A fitted model's guesses for known or invented materials:

[ML-r2SCAN] Ba4SnSiSe4S4 (Cmmm): energy of formation = -1.72 eV/atom
[ML-r²SCAN with HSE06's shift] amorphous Si50Ti25B15Ge10 oxide (remark: a learned potential made the glass; this method failed a lab check): estimated Tauc gap = 4.84 eV